Rough figures, taken from calculations and perturbed at random

Q: What does approximate DFT-HSE06 give for a pair made of La on the Hf site and Al on the Hf site in monoclinic HfO2 (remark: the host may rearrange around Al_Hf–La_Hf(0))?
A: The binding energy (positive if they attract) (Al_Hf(0) + La_Hf(0) → Al_Hf–La_Hf(0)) is 1.91 eV.

Q: What does approximate DFT-HSE06 give for a pair made of P on the Si site and C on the O site in low quartz (SiO2) (remark: C_O–P_Si(-1) is lower with its parts further apart; C_O–P_Si(-3) has rearranged away from the named sites; the host may rearrange around C_O–P_Si(-3); C_O–P_Si(-3) may not be converged; at or just beyond a band edge in HSE06)?
A: The transition level below conduction band (-1/-3) is 0.27 eV.

Task: estimate the approximate DFT-HSE06 result for a pair made of Ti on the Ga site and Si on the Ga site in beta-Ga2O3 (space group C2/m, No. 12).
Answer: binding energy (positive if they attract) (between neutral defects) 0.2 eV

Q: What does approximate DFT-HSE06 give for a pair made of N on the O site and As on the Ge site in argutite (GeO2)?
A: The binding energy (positive if they attract) (As_Ge(+1) + N_O(-1) → As_Ge–N_O(0)) is 0.8 eV.

Task: estimate the approximate DFT-r2SCAN result for interstitial Ti diffusion in hexagonal BeO (space group P63mc, No. 186) (wurtzite, q = +2, unpaired electrons: 2).
Answer: migration barrier (within the (0 0 1) plane) 1.08 eV

Task: estimate the approximate DFT-HSE06 result for a pair made of an interstitial H atom and La on the Al site in corundum (Al2O3).
Answer: binding energy (positive if they attract) (Fermi level at the conduction band's bottom) -0.43 eV

Q: What does approximate DFT-HSE06 give for a pair made of a Ga vacancy and Li on the Zn site in monoclinic ZnGaInO4 (space group P2/m, No. 10) (chemically ordered alloy) (remark: Li_Zn–v_Ga(0) can rearrange into a lower defect; the host may rearrange around Li_Zn–v_Ga(-1); Li_Zn–v_Ga can rearrange into a lower defect)?
A: The transition level above valence band (0/-1) is 1.35 eV.

Q: What does approximate DFT-HSE06 give for C on As's site next to Si on Ga's site in zinc-blende GaAs (space group F-43m)?
A: The binding energy (positive if they attract) (between neutral defects) is 2.37 eV.